Surrogate-model predictions for known or invented materials (not calculations).

According to ML-HSE06, Mo2Ga15InMn5N23 (P-1) has an estimated bandgap energy of 0.9 eV.
According to ML-HSE06, IrRhCa3O6 (C2/c) has an estimated bandgap energy of 2.2 eV.
According to ML-PBE0, CdBa15O4F24 (Cm) has an estimated bandgap energy of 5.3 eV.
According to ML-HSE06, Cs2GaF5 (P4/mmm) has an estimated bandgap energy of 7.7 eV.
According to ML-HSE06, PtCo11Zn2Hf6 (Cm) has an estimated bandgap energy of 0.0 eV.
According to ML-HSE06, Ge15P11 (P2/m) has an estimated bandgap energy of 0.7 eV.
According to ML-G0W0 with spin-orbit coupling, GaBiS3 (Ama2) has an estimated bandgap energy of 2.4 eV.
At the ML-HSE06 level, Hg4AsSe2Cl (I4/mmm) shows an estimated bandgap energy of 0.3 eV.
According to ML-HSE06, Ni3Pd2Te8 (C2/m) has an estimated bandgap energy of 0.0 eV.
At the ML-HSE06 level, HgMo2Te4 (R-3m) shows an estimated bandgap energy of 1.2 eV.
At the ML-HSE06 level, C5H6AgFO3 (P21/c) shows an estimated bandgap energy of 4.8 eV.
At the ML-HSE06 level, Rb2SbAuO4 (I4/mcm) shows an estimated bandgap energy of 3.1 eV.
According to ML-HSE06, Rb2SiTe2Se3 (P1) has an estimated bandgap energy of 1.9 eV.
At the ML-GW (G₀W₀@r2SCAN) level, CdMg3Te4 (P-43m) shows an estimated bandgap energy of 3.4 eV.
At the ML-HSE06 level, V2Mn2AgO7Cl (Pma2) shows an estimated bandgap energy of 2.8 eV.
At the ML model of an optimally tuned hybrid with spin-orbit coupling level, barium zinc tungstate (Ba2ZnWO6) (Pnnm) shows an estimated bandgap energy of 4.8 eV.
At the ML-DD-r2SCANH with spin-orbit coupling level, MoNb3TmS8 (P6_3/mmc) (remark: 4f levels left out) shows an estimated bandgap energy of 1.0 eV.
At the ML-HSE06 level, Na6Li2SO4 (Pna21) shows an estimated bandgap energy of 3.4 eV.
At the ML-HSEsol level, silver sulphate (Ag2SO4) (Fddd) shows an estimated bandgap energy of 3.1 eV.
According to ML-HSE06, Bi2Np4P3S30 (P-42m) has an estimated bandgap energy of 1.7 eV.
At the ML-HSE06 level, YSbSe4 (Pmn21) shows an estimated bandgap energy of 0.7 eV.
According to ML-HSE06, Ba8P5I (I-4) has an estimated bandgap energy of 1.8 eV.
At the ML-HSE06 level, ZrScLaBaO6 (P3m1) shows an estimated bandgap energy of 5.2 eV.
At the ML-HSE06 level, Sr3Mg2Pt10O25 (P21/c) shows an estimated bandgap energy of 2.8 eV.